Estimates, from a fitted model

# ML-estimated Debye temperature [kelvin]; ML-estimated thermal conductivity k [W/(cm K)]
EuAu0.8Os0.2Bi | 151, 0.0125
Ba0.8Sr0.2Pb3 | 130, 0.099
Li2V | 322, 0.237
SnIr2Nb | 236, 0.134
Pd2InS | 196, 0.128
In6V6Nd | 334, 0.0368
OsTaAs | 295, 0.109
Mg4AsO4 | 592, 0.0417
Cr1.92Fe0.08GeC | 487, 0.148
CdBa2Sb2 | 181, 0.0082
Lu4Au2O9 (space group Pbcn) | 330, 0.0326
TiFe1.32Os0.01Sb | 389, 0.095
Pt4InSi12 | 312, 0.145
Yb5Pr3O12 | 387, 0.0309
In2B9 | 597, 0.52
AgIn6Al2O8 | 373, 0.0445
BaGe4Te6O21 | 300, 0.0198
Ni2Fe4Hf3 | 339, 0.118
F2 | 157, 0.0233
Ca0.92Pd4Sb3.48Sn8.52 (space group No. 204) | 220, 0.120
AlNaGe2O6 (space group No. 15) | 578, 0.057
MoFeSi2 | 597, 0.105
Pd2HfSi | 235, 0.100
Zn2LaTe2 | 225, 0.0140
LuSi2Ru | 344, 0.098
YbCu4Ge12 | 299, 0.149
Zn6Al3P7 | 398, 0.0357
V2Ti4O | 430, 0.056
IrAlHf (space group No. 62) | 258, 0.135
Sn23Re12Mn2 | 261, 0.068
Ca7Ge2B2Se9S5 | 254, 0.0099
TiS1.96Se0.04 (space group No. 164) | 325, 0.0492